Ti3Mo13(100) surface in C2/m; ML-PBEsol; surface energy 3.20 J/m²
TmGa2Te3 in Immm; ML-r2SCAN; plasma frequency 3.51 eV
P in Ni at 400 K; ML-r2SCAN; free energy of segregation to grain boundaries -1.09 eV
KAcGa3S5 in Cm; ML-r2SCAN and r2SCAN+rVV10; static dielectric constant 11.3
a-InO1.29N0.14/Ge; ML-r2SCAN with hybrid band edges (remark: a learned potential made the glass; this method failed a lab check); electron barrier -0.81 eV
Y3Co(VO4)4 in Cmm2; ML-r2SCAN; estimated band gap 1.26 eV
Ni6RhZn2 in P4/nmm; ML-r2SCAN; plasma energy in r2SCAN 4.76 eV
Ti2MnRu in Fm-3m; ML-r2SCAN; plasma frequency 4.96 eV
cubic YH2 (111)/monoclinic Ga2O3 (100), coincidence cell 2; ML-r2SCAN+rVV10 (remark: this method failed a lab check); work of separation 1.21 J/m²
Ga3Si3Ag3Hg3O13 in Fdd2, at 300 K; ML-r2SCAN; isotopically pure lattice thermal conductivity 0.88 W/(m K)
roterbärite (BiCuPdSe3), Hf at the Cu position; ML-r2SCAN with HSE06 band edges (remark: further charges may be stable); transition level above valence band (+1/0) 0.95 eV
TlAgS(100) surface in Pnma; ML-r2SCAN; ionization energy 3.92 eV
SrTh3Pd8 in R3m; ML-r2SCAN; plasma frequency 2.75 eV
a-Ta-Ti-Hf-O (cation ratio Ta:Ti:Hf = 38:39:23); ML-r2SCAN+rVV10 (remark: a learned potential made the glass); density 6.79 g/cm³
L12 ScRh3 (110)/tetragonal TaMoN (001); ML-r2SCAN+rVV10 (remark: this method failed a lab check); work of separation 3.05 J/m²
orthorhombic Cu2GeTe3 (121)/orthorhombic PtF4 (110); ML-r2SCAN+rVV10 (remark: this method failed a lab check); work of separation 1.55 J/m²
Ba4Nb2TeO12 in R3m, W at the Nb position; ML-HSE06 (remark: further charges may be stable); transition level above valence band (0/-1) 3.88 eV
TiS2/SnSe2 monolayer contact; ML-r2SCAN+rVV10; unrelaxed work of separation 0.24 J/m²
ordered Ta0.5Nb0.5FeSb in Pm; ML-r2SCAN; hole mass 1.03 m_e
TaS2/GaSb (001) Schottky contact; ML-r2SCAN with HSE06 band edges (remark: this method failed a lab check); electron barrier 0.42 eV
ordered In0.125Al0.875As in F-43m; ML-r2SCAN; mean linear thermal expansion at 300 K 4.7 ppm/K
InSBr in I41/a; ML-HSE06; static dielectric constant 8.0
β-(AlxGa1−x)2O3 (x = 0.25)/β-(InxGa1−x)2O3 (x = 0.25) on β-Ga2O3(001); an ML model of a dielectric-dependent hybrid with spin–orbit coupling (remark: this method failed a lab check); hole barrier from the first layer into the second -0.10 eV
LiYO2(103) surface in I41/amd, from the bulk band edges; ML-HSE06; ionization energy 5.71 eV
Y4RuIn in F-43m; ML-r2SCAN (remark: without LO-TO splitting); highest zone-center phonon 194 cm⁻¹
BaY2MnO5 in Pnma, Y vacancy migration, ion charge: 2, path: the easiest; ML-r2SCAN+U on a learned potential's paths; migration barrier 2.76 eV
Li2PtF6 in R-3; ML-HSE06; electronic permittivity 2.38
RbTa16C8P4Se8 in P-6m2; ML-r2SCAN; shear modulus 32.8 GPa
BaTh2N3 in Immm, (001) surface; ML-r2SCAN; surface energy 0.60 J/m²
ScP in Fm-3m; ML-r2SCAN, quasi-harmonic to first order; mean linear thermal expansion at 300 K by r2SCAN 9.6 10⁻⁶/K
KCu2NbSe4 in Ama2, S on Se's site; ML-HSE06 (remark: further charges may be stable); transition level above valence band (0/-1) 2.37 eV
a-Sc2Hf2O7/GaN; ML-r2SCAN with hybrid band edges (remark: a learned potential made the glass; this method failed a lab check); electron barrier 1.80 eV